A fitted model's guesses for real and hypothetical materials (not simulated directly).

ML-r2SCAN+rVV10 run on 1L SnSe supported on Rh (111) finished: unrelaxed work of separation = 2.00 J/m²
ML-r2SCAN+rVV10 run on 1L antimonene supported on TaN (100) finished: unrelaxed work of separation = 2.28 J/m²
ML-r2SCAN+rVV10 run on 1L phosphorene supported on ZrSiSe finished: unrelaxed work of separation = 0.30 J/m²
ML-r2SCAN+rVV10 run on 1L PtS2 supported on TaN (100) finished: unrelaxed work of separation = 2.85 J/m²
ML-r2SCAN+rVV10 run on 1L ZrS3 supported on TaN (100) finished: unrelaxed work of separation = 3.92 J/m²
ML-r2SCAN+rVV10 run on 1L HfSe2 supported on NbS2 finished: unrelaxed work of separation = 0.27 J/m²
ML-r2SCAN+rVV10 run on 1L GaTe supported on TiC (100) finished: unrelaxed work of separation = 0.36 J/m²
ML-r2SCAN+rVV10 run on 1L PdSe2 supported on TiS2 finished: unrelaxed work of separation = 0.28 J/m²